Formula  Space group  Functional  Result
C5H10F2P2  R-3  ML-r2SCAN+rVV10  rate of change of the band gap with pressure 25 meV/GPa
pseudo-hollandite Cr5RbSe8  -  ML-r²SCAN  E(next same-spin CB) − E(lowest CB) 0.07 eV
Au2Ca  Imma  ML-r²SCAN  average phonon frequency ⟨ω⟩ 99 cm⁻¹
CoInRhSe4  P4122  ML-r²SCAN  resistivity–mean free path product along the best axis 56.3 ×10⁻¹⁶ Ω m²
Sn3InBa2  Fmmm  ML-r²SCAN  square root of the mean-square Fermi velocity 5.60 ×10⁵ m/s
Pd4BaSb12  Im-3  ML-r2SCAN+rVV10  DOS at the Fermi level 0.562 per eV per atom
Ca2SbN3  Cmc2_1  ML-r²SCAN  largest piezoelectric shear constant d 33.0 pC/N
Cmcm Y3Ge4(001) on P-3m1 Ba3MgNb2O9(01-11)  -  ML-r2SCAN+rVV10  interface dipole Δ 0.03 eV